To the reader: each result here is what a machine-learned model estimates the named functional would give, not a calculation or measurement. Some random noise has been added.

Density functional theory with ML-predicted r2SCAN puts the segregation energy (energy change on moving the dopant from inside the semiconductor to its most stable interface site) for the FeGe/Ge(001) heterointerface hosting a substitutional Be atom (remark: an idealized interface) at -0.73 eV.
Density functional theory with ML-predicted r2SCAN puts the interface segregation energy for an extra W atom between lattice sites at the buried interface of Fe-covered Ge(110) (remark: an idealized interface) at -3.10 eV.
The ML-predicted r2SCAN prediction for the interface segregation energy (referenced to the dopant inside the semiconductor, negative if the best interface site attracts it) of interstitial Na at the interface that Ge(001) forms with TiPt3 (remark: an idealized interface) is -1.0 eV.
Checked the ML-predicted r2SCAN segregation energy for the Bi_Si substitutional defect in the interfacial region of Cr3Si (A15)/Si(001) (remark: an idealized interface) and got about -1.0 eV.
The table lists the ML-predicted r2SCAN dopant segregation energy (best interface site relative to the semiconductor interior, negative if the interface is preferred) for a single S interstitial where Ti2Cu3 meets Si(110) (remark: an idealized interface) as about -2.17 eV.
We report the ML-predicted r2SCAN solute segregation energy (energy with the dopant at its preferred interface site less that with it in the semiconductor) for the C_Ge substitutional defect in the interfacial region of CoSi/Ge(001) (remark: an idealized interface) as -0.92 eV.
System: the B-on-Si substitution at an interface site in the FeB4 (relaxed from COD 1512396)/Si(110) stack (remark: an idealized interface); functional: ML-predicted r2SCAN; interface segregation energy (referenced to the dopant inside the semiconductor, negative if the best interface site attracts it): -0.8 eV.
Note that the ML-predicted r2SCAN segregation energy for Bi on a host lattice site at the Gd3Si5/Ge(111) interface (remark: an idealized interface) is -1.3 eV.
When an interface between YSb (rock salt) and Ge(001) containing In on a host lattice site (remark: an idealized interface) is treated with ML-predicted r2SCAN, the segregation energy per atom (most stable interface position minus a position inside the semiconductor) is about -0.9 eV.
The segregation energy (energy change on moving the dopant from inside the semiconductor to its most stable interface site) for a single Cr interstitial in the interfacial region of V3Si (A15)/Si(110) (remark: an idealized interface), according to ML-predicted r2SCAN, is -1.91 eV.
